Formula  Theory  Remark  Predicted optical band gap (Tauc) [eV]
melt-quenched amorphous SiO₂-P₂O₅-Y₂O₃-CaO (10.4 mol% CaO, 8.7 mol% P₂O₅ and 6.9 mol% Y₂O₃, balance SiO₂)  ML-r2SCAN with HSE06's shift  a learned potential made the glass; this method failed a lab check  6.90